Surrogate-model predictions

## VIr₃(100)/RuSe₂(100) interface
surrogate r2SCAN+rVV10 results
remark: this method failed a lab check: work of separation
work of separation: 3.15 J/m²

## Pt3Sn(111) on TiSi2(010) (C49 structure)
surrogate r2SCAN+rVV10 results
remark: this method has passed no lab check, and failed one on pairs that react
work of separation: 3.43 J/m²

## Ba₂BiSbO₆(112̄0)/KTbS₂(101̄4) interface
surrogate r2SCAN+rVV10 results
work of separation: 0.67 J/m²

## GaP(111)B/Cu₂MgSiSe₄(010) interface
surrogate r2SCAN+rVV10 results
work of separation: 0.83 J/m²

## RbSmSe₂(0001)/Si(111) interface
surrogate r2SCAN+rVV10 results
work of separation: 0.42 J/m²

## Fm-3m Pb(100) on P4/mmm TiAl(101)
surrogate r2SCAN+rVV10 results
work of separation: 1.75 J/m²

## NiB(110)/CuAl(001) interface
surrogate r2SCAN+rVV10 results
work of separation: 3.28 J/m²

## Fm-3m HoS(100) on Fm-3m CsF(100)
surrogate r2SCAN+rVV10 results
remark: this method failed a lab check: work of separation
work of separation: 0.55 J/m²

## ZnIn₂Se₄(100)/AlAs(110) interface
surrogate r2SCAN+rVV10 results
work of separation: 0.6 J/m²

## TiSi(001)/Nb(100) interface
surrogate r2SCAN+rVV10 results
work of separation: 3.9 J/m²

## Pnma LaAsTe(001) on I4/mmm XeF2(101)
surrogate r2SCAN+rVV10 results
work of separation: 2.59 J/m²

## Fm-3m PtIn2(111) on Pnnm NiSb2(010)
surrogate r2SCAN+rVV10 results
work of separation: 1.41 J/m²

## Ta₅Si₃(110)/NiAl(110) interface
surrogate r2SCAN+rVV10 results
work of separation: 3.67 J/m²

## P-3m1 Ag2F(10-10) on C2/c CaGa4O7(100)
surrogate r2SCAN+rVV10 results
remark: this method failed a lab check: work of separation
work of separation: 1.3 J/m²

## MgSc₂S₄(110)/Mg₂Si(110) interface
surrogate r2SCAN+rVV10 results
work of separation: 0.84 J/m²

## P63/mmc Lu(10-10) on P-3m1 PdTe2(0001)
surrogate r2SCAN+rVV10 results
work of separation: 2.73 J/m²

## CoAl(110) bonded to LaScO₃(100)
surrogate r2SCAN+rVV10 results
remark: this method failed a lab check: a work of adhesion's change between two substrates
work of separation: 1.45 J/m²

## LiZn(111)/CdCl₂(0001) interface
surrogate r2SCAN+rVV10 results
remark: this method failed a lab check: work of separation
work of separation: 0.41 J/m²

## PaIr₃(111)/Ta₃AlC₂(0001) interface
surrogate r2SCAN+rVV10 results
work of separation: 5.09 J/m²

## Fe₃C(010)/Ti₂GaN(0001) interface
surrogate r2SCAN+rVV10 results
work of separation: 4.92 J/m²

## LaCu₂(0001)/Cs₂TeCl₆(111) interface
surrogate r2SCAN+rVV10 results
remark: this method failed a lab check: work of separation
work of separation: 2.23 J/m²

## AgMg(110) bonded to TaN-terminated Ta₂N(112̄1)
surrogate r2SCAN+rVV10 results
remark: this method has passed no lab check, and failed one on pairs that react
work of separation: 2.31 J/m²

## Im-3m Ta(110) on Cmcm AgCuS(100)
surrogate r2SCAN+rVV10 results
remark: this method failed a lab check: work of separation
work of separation: 3.11 J/m²

## V(110) bonded to YF₃(010)
surrogate r2SCAN+rVV10 results
remark: this method failed a lab check: a work of adhesion's change between two substrates
work of separation: 0.76 J/m²